compound	functional	remark	work of separation [J/m²]
Fm-3m Ir2P(110) on Pnma PtSi(011)	ML-r²SCAN+rVV10	this method failed a lab check	3.13
Pna21 bismuth indate (100) on an I4/mcm copper dialuminide (110) substrate	ML-r²SCAN+rVV10	this method failed a lab check	2.32